Machine-learning estimates:

When MgPd2F8 [C2/m] is calculated with ML-r2SCAN shifted to the HSE06 gap, the onset of direct absorption at 1 per μm is 3.2 eV.

When C19H16ClNS [P21, monoclinic] is calculated with ML-r2SCAN+rVV10 shifted to the HSE06 gap, the onset of direct absorption at 1 per μm is 3.7 eV.

When ZnAl4As4Se [R3m, rhombohedral] is calculated with ML-r2SCAN shifted to the HSE06 gap, the onset of direct absorption at 1 per μm is 2.9 eV.

When oxygen (O) [P3121, trigonal] is calculated with ML-r2SCAN+rVV10 shifted to the HSE06 gap, the onset of direct absorption at 1 per μm is 4.9 eV.

When Li32H28N2O6W2 [P-1, triclinic] is calculated with ML-r2SCAN+rVV10 shifted to the HSE06 gap, the onset of direct absorption at 1 per μm is 2.4 eV.

When Cs9Na3Ta4Ti8Se24 [P-3m1, trigonal] is calculated with ML-r2SCAN shifted to the HSE06 gap, the onset of direct absorption at 1 per μm is 1.2 eV.

When Ca4MgTa2H2Cl2O10 [P-1] is calculated with ML-r2SCAN shifted to the HSE06 gap, the onset of direct absorption at 1 per μm is 5.9 eV.

We ran ML-r2SCAN shifted to the HSE06 gap with spin–orbit coupling on Li3AlTe3 [Cmcm, orthorhombic] and found that its onset of direct absorption at 1 per μm is 2.8 eV.

When Nd3SbO3 [C2/m, monoclinic] is calculated with ML-r2SCAN shifted to the HSE06 gap, the onset of direct absorption at 1 per μm is 1.5 eV.

When NH4WCl6 [C2/c, monoclinic] is calculated with ML-r2SCAN+U+rVV10 shifted to the HSE06 gap, the onset of direct absorption at 1 per μm is 2.0 eV.

When C6H7N3 [P21/c, monoclinic] is calculated with ML-r2SCAN+rVV10 shifted to the HSE06 gap, the onset of direct absorption at 1 per μm is 4.3 eV.

We ran ML-r2SCAN shifted to the HSE06 gap on ZnCu3O4 [I-42m, tetragonal] and found that its onset of direct absorption at 1 per μm is 2.8 eV.

We ran ML-r2SCAN+rVV10 shifted to the HSE06 gap on Cs4CePa2I13Br3 [P-1] and found that its onset of direct absorption at 1 per μm is 3.5 eV.

When W2P4TeSe3 [Pm, monoclinic] is calculated with ML-r2SCAN+rVV10 shifted to the HSE06 gap, the onset of direct absorption at 1 per μm is 1.5 eV.

When Li2CeSe3 [C2/m, monoclinic] is calculated with ML-r2SCAN shifted to the HSE06 gap, the onset of direct absorption at 1 per μm is 2.0 eV.

When C13H13IFNO6 [P21, monoclinic] is calculated with ML-r2SCAN+rVV10 shifted to the HSE06 gap, the onset of direct absorption at 1 per μm is 4.5 eV.

We ran ML-r2SCAN shifted to the HSE06 gap with spin–orbit coupling on SrHAt [P4/nmm, tetragonal] and found that its onset of direct absorption at 1 per μm is 3.7 eV.

We ran ML-r2SCAN+U shifted to the HSE06 gap on Ba2Cu2AmNbO8 [P4/mmm, tetragonal] and found that its onset of direct absorption at 1 per μm is 2.4 eV.

We ran ML-r2SCAN+rVV10 shifted to the HSE06 gap on Ba2LaCl7 [P21/c, monoclinic] and found that its onset of direct absorption at 1 per μm is 6.1 eV.

We ran ML-r2SCAN shifted to the HSE06 gap on PtTi15O32 [P1] and found that its onset of direct absorption at 1 per μm is 3.4 eV.

We ran ML-r2SCAN+rVV10 shifted to the HSE06 gap on SrCaTe2 [Immm, orthorhombic] and found that its onset of direct absorption at 1 per μm is 3.2 eV.

When C3H7N2NaO5 [P212121, orthorhombic] is calculated with ML-r2SCAN+rVV10 shifted to the HSE06 gap, the onset of direct absorption at 1 per μm is 5.4 eV.

We ran ML-r2SCAN shifted to the HSE06 gap on RbMn(TeO4)2 [P-1, triclinic] and found that its onset of direct absorption at 1 per μm is 2.9 eV.

When CaAg2SiSe4 [I222, orthorhombic] is calculated with ML-r2SCAN shifted to the HSE06 gap, the onset of direct absorption at 1 per μm is 2.2 eV.

We ran ML-r2SCAN shifted to the HSE06 gap with spin–orbit coupling on LiBi3O4Cl2 [Amm2, orthorhombic] and found that its onset of direct absorption at 1 per μm is 3.6 eV.

We ran ML-r2SCAN+rVV10 shifted to the HSE06 gap on C12H13ClO4 [P-1] and found that its onset of direct absorption at 1 per μm is 3.9 eV.

When Be8BCl3F16 [P2, monoclinic] is calculated with ML-r2SCAN shifted to the HSE06 gap, the onset of direct absorption at 1 per μm is 7.4 eV.

We ran ML-r2SCAN+U shifted to the HSE06 gap on ZnNi2TeS3O3 [P1, triclinic] and found that its onset of direct absorption at 1 per μm is 1.9 eV.

We ran ML-r2SCAN+U+rVV10 shifted to the HSE06 gap on Co(H3TaO4)2(H2TaO4)2 [P-1, triclinic] and found that its onset of direct absorption at 1 per μm is 4.8 eV.

We ran ML-r2SCAN+rVV10 shifted to the HSE06 gap on Ca7B4S13 [C2/c, monoclinic] and found that its onset of direct absorption at 1 per μm is 3.8 eV.

When Mg2VSb2O8 [P-1, triclinic] is calculated with ML-r2SCAN+U shifted to the HSE06 gap, the onset of direct absorption at 1 per μm is 1.6 eV.

We ran ML-r2SCAN+rVV10 shifted to the HSE06 gap on C10H14CdN8O2 [P-1, triclinic] and found that its onset of direct absorption at 1 per μm is 5.7 eV.